Estimated by a model fitted to DFT

CoSi<sub>2</sub> (110) [Fm-3m] on a MgAg (110) [Pm-3m] substrate / ML-predicted r²SCAN+rVV10 / work of interfacial separation 2.34 J/m^2
K (110) [Im-3m] on a Li<sub>2</sub>Se (110) [Fm-3m] substrate / ML-predicted r²SCAN+rVV10 (remark: this method failed a lab check: work of separation) / work of interfacial separation 0.38 J/m^2